strontium titanium lead arsenide (Sr2Ti6PbAs) (R-3m) / ML-r²SCAN / mass per unit volume 5.39 g/cm3
zirconium nickel boride (ZrNi12B6) (R-3m) / ML-r²SCAN / hyperbolic bandwidth 0.000 eV